Properties predicted by machine learning for real and hypothetical materials (not simulated directly)

Formula  Space group  Case  Functional  Remark  Result
Nd3Cu3Sb4  I-43d  at 300 K  ML-r2SCAN+rVV10  -  lattice thermal conductivity without isotope scattering 2.95 W m⁻¹ K⁻¹
amorphous W59Zr18N23  -  -  ML-r2SCAN  a learned potential made the glass; the modulus is about 15% above a fully relaxed glass's  tensile modulus 210 GPa
tetragonal HfSiS(001) deposited on orthorhombic GeS(100)  -  -  ML-r2SCAN+rVV10  this method failed a lab check  work of separation W<sub>sep</sub> 0.34 J m⁻²
K<sub>3</sub>VSe<sub>4</sub> (potassium vanadium selenide)  #10  -  ML-r2SCAN+rVV10  -  hole mass 1.71 m₀
I4/mmm Pt2Si(112) on P4/mmm SrNb4O6(001)  -  -  ML-r2SCAN+rVV10  this method failed a lab check  work of separation W<sub>sep</sub> 1.50 J m⁻²
Sc-Cu-Ni-W compound Sc<sub>28</sub>Cu<sub>2</sub>Ni<sub>10</sub>W<sub>3</sub>  #12  -  ML-r2SCAN  -  rigidity modulus 35.5 GPa
SrHfS<sub>3</sub> (strontium hafnium sulfide)  #62  substitutional Te impurity at the S site (Te<sub>S</sub>)  an ML model of the study of a defect (r2SCAN+rVV10, against HSE06's band edges)  further charges may be stable  defect formation energy (DFE) with E<sub>F</sub> at the center of the band gap, under defect-favoring growth conditions 0.74 eV
MgZn<sub>2</sub>GaN<sub>3</sub> (magnesium zinc gallium nitride)  #186  -  ML-r2SCAN  -  static dielectric constant 14.4
Pd14PtIn  Amm2  -  ML-r2SCAN  -  Drude plasma frequency calculated with r2SCAN 4.22 eV
a-Ge<sub>44</sub>Te<sub>56</sub> (at.%)  -  -  ML-r2SCAN+D3  a learned potential made the glass  estimated E<sub>gap</sub> (excl. tail states) 0.93 eV
Nb<sub>3</sub>Pb/BP(001) interface  -  -  ML-r2SCAN  -  energy per unit interface area 0.90 J m⁻²
β-gallia-structured Al<sub>2</sub>O<sub>3</sub>(100)–In(101) interface  -  -  ML-r2SCAN+rVV10 with HSE06 band edges  -  electron Schottky barrier 2.43 eV
RuMg<sub>8</sub>Ag<sub>16</sub>Si<sub>7</sub>Se<sub>24</sub>S<sub>8</sub>  #8  -  ML-HSEsol  -  estimated bandgap energy 1.33 eV
Be<sub>2</sub>GeSiP<sub>4</sub>  #82  missing Si atom (V<sub>Si</sub>)  ML-r2SCAN with HSE06 band edges  further charges may be stable  trap level E<sub>t</sub> − E<sub>v</sub> (+1/0) 0.53 eV
VLiSiO<sub>4</sub>  #63  missing Li atom (Va<sub>Li</sub>)  ML-HSE06  further charges may be stable  trap level E<sub>t</sub> − E<sub>v</sub> (0/−1) 0.66 eV
Na<sub>2</sub>O(110)–TiAl(101) interface  -  -  ML-r2SCAN+rVV10 with HSE06 band edges  -  electron Schottky barrier 0.00 eV
Ca4Cu4Si2Pd21Pt  I4/mmm  -  ML-r2SCAN  -  incompressibility 140 GPa
Rh-Zn-In compound Rh<sub>3</sub>ZnIn<sub>3</sub>  #166  -  ML-r2SCAN  -  incompressibility 143 GPa
Nb-Fe compound NbFe<sub>2</sub>  #227  neutral missing Nb atom (V<sub>Nb</sub>), in the niobium-rich limit  ML-r2SCAN  -  formation enthalpy 2.91 eV
Y3CaSi2  C2/m  -  ML-r2SCAN  -  plasma frequency 1.46 eV
Ir  #225  isolated Ru impurity  ML-r2SCAN  -  heat of solution with respect to the pure elemental solute -0.16 eV
Ti-Fe-Ir-Sn compound TiFe<sub>2</sub>Ir<sub>2</sub>Sn  #129  -  ML-r2SCAN  -  rigidity modulus 74 GPa
a-Ge<sub>16</sub>Si<sub>4</sub>Te<sub>34</sub>S<sub>46</sub> (at.%)  -  -  ML-r2SCAN+D3  a learned potential made the glass  formation energy -0.17 eV/atom
amorphous Si20S21Sb13Te38Se8  -  -  an ML model of a learned potential  -  ρ<sub>mass</sub> 3.97 g/cm³
a-Ge<sub>20</sub>Sb<sub>63</sub>Se<sub>17</sub> (at.%)  -  -  ML-r2SCAN+rVV10  a learned potential made the glass  formation energy 0.07 eV/atom
Al<sub>2</sub>SiO<sub>5</sub>(001)–Ir(001) interface  -  -  ML-r2SCAN+rVV10 with HSE06 band edges  -  electron Schottky barrier 4.08 eV
AlSc<sub>2</sub>LaBa<sub>2</sub>O<sub>8</sub>  #26  -  ML-r2SCAN  -  rigidity modulus 70 GPa
Ti<sub>4</sub>Ta<sub>2</sub>O (titanium tantalum oxide)  #227  -  ML-r2SCAN  -  formation energy -0.78 eV/atom
LaSi<sub>2</sub>/c-BN(001) interface  -  -  ML-r2SCAN  -  energy per unit interface area 3.06 J m⁻²
Im-3m Nb(100) on P3121 GeO2(10-11), fit 2  -  -  ML-r2SCAN+rVV10 with HSE06 band edges  this method failed a lab check  electron Schottky barrier 0.28 eV
4H-SiC covered by a-Y<sub>0.7</sub>Ti<sub>0.3</sub>O<sub>1.2</sub>N<sub>0.3</sub>  -  -  ML-r2SCAN with hybrid band edges  a learned potential made the glass; this method failed a lab check  electron barrier height -0.20 eV
Eu-Bi compound EuBi<sub>2</sub>  #141  -  ML-r2SCAN+rVV10  -  formation energy -0.73 eV/atom